Estimates from a network trained on simulations for materials that may not exist (not calculations).

copper magnesium telluride CuMg6Te8 (#148), neutral V_Cu, Cu-rich; ML-r2SCAN; E_form: 0.8 eV
intermetallic Tc6CoIr3 (#11), neutral V_Co, Co-rich; ML-r2SCAN; E_form: 2.2 eV
Sc3SbO6 (#148), neutral V_O, O-rich; ML-r2SCAN; E_form: 4.8 eV
Mo3Co3N (Fd-3m), neutral N vacancy, N-rich; ML-r2SCAN; E_form: 2.1 eV
ordered Ga0.875Al0.125As (#216), neutral V_Ga, Ga-rich; ML-r2SCAN; E_form: 3.8 eV
intermetallic Zr3FeZn (#69), neutral V_Zr, Zr-rich; ML-r2SCAN; E_form: 2.4 eV
Cu19Sn16 (P1), neutral Cu vacancy, Cu-rich; ML-r2SCAN; E_form: 0.1 eV
RbCaSb5Te9 (#5), neutral V_Te, Te-rich; ML-r²SCAN+rVV10; E_form: 1.4 eV
silver cobalt boride AgCo10B3 (#225), neutral V_Ag, Ag-rich; ML-r2SCAN; E_form: 0.6 eV
ZrHf4N5 (R-3m), neutral N vacancy, N-rich; ML-r2SCAN; E_form: 3.1 eV
CaMnO3 (R-3m), neutral Ca vacancy, Ca-rich; ML-r2SCAN; E_form: 9.8 eV
vanadium scandium nitride VSc4N5 (#87), neutral v_N, N-rich; ML-r2SCAN; E_form: 2.9 eV
ordered Ga1.5In0.5O3 (#148), neutral V_Ga, Ga-rich; ML-r2SCAN; E_form: 9.0 eV
strontium platinum antimonide SrPtSb (#194), neutral V_Sr, Sr-rich; ML-r2SCAN; E_form: 4.2 eV
dysprosium gallium copper telluride DyGa2Cu3Te6 (#81), neutral V_Te, Te-rich; ML-r²SCAN+rVV10; E_form: 2.6 eV
Bi3BS6 (#36), neutral V_S, S-rich; ML-HSE06; E_form: 1.5 eV
ordered Cd0.875Hg0.125Te (#216), neutral V_Te, Te-rich; ML-r²SCAN+rVV10; E_form: 2.2 eV
YRhZn11 (C2/m), neutral Zn vacancy, Zn-rich; ML-r2SCAN; E_form: 0.9 eV
SrGaAgSi3 (Fmmm), neutral Ag vacancy, Ag-rich; ML-r2SCAN; E_form: 0.5 eV
Y8Cu7O19 (C2/c), neutral O vacancy, O-rich; ML-r2SCAN; E_form: 2.3 eV
europium palladium phosphide EuPd2P2 (#139), neutral V_Eu, Eu-rich; ML-r2SCAN; E_form: 3.7 eV
magnesium manganese telluride Mg3MnTe4 (#31), neutral V_Mg, Mg-rich; ML-r²SCAN+rVV10; E_form: 4.2 eV
intermetallic Y4Au3Sn (#25), neutral V_Au, Au-rich; ML-r2SCAN; E_form: 2.1 eV
intermetallic BaMgCoIn3 (#51), neutral V_Co, Co-rich; ML-r2SCAN; E_form: 0.1 eV
HfIr2Ge2 (P4/nmm), neutral Ge vacancy, Ge-rich; ML-r2SCAN; E_form: 0.9 eV
manganese iron boride MnFe2B (#62), neutral V_Mn, Mn-rich; ML-r2SCAN; E_form: 1.9 eV
intermetallic NiPt2Zn3 (#164), neutral V_Pt, Pt-rich; ML-r2SCAN; E_form: 1.0 eV
intermetallic ZrZnAl (#74), neutral V_Zr, Zr-rich; ML-r2SCAN; E_form: 3.2 eV
intermetallic V5Mn (#74), neutral v_V, V-rich; ML-r2SCAN; E_form: 2.6 eV
intermetallic Zr5CuZn3 (#38), neutral V_Zn, Zn-rich; ML-r2SCAN; E_form: 2.1 eV
intermetallic Y11Zn2AgRu (#12), neutral V_Zn, Zn-rich; ML-r2SCAN; E_form: 1.7 eV
bismuth cadmium vanadium oxide BiCd2VO6 (#36), neutral v_O, O-rich; ML-r2SCAN; E_form: 3.8 eV